Estimates for ideal, clean interfaces

Q: What does surrogate r²SCAN+rVV10 give for Pm-3m TiRu(111) on P6/mmm TaB2(10-11)?
A: The work of separation W_sep is 3.84 J m⁻².

Q: What does surrogate r²SCAN+rVV10 give for Fm-3m TiC(100) on Fm-3m TbAs(100)?
A: The work of separation W_sep is 1.18 J m⁻².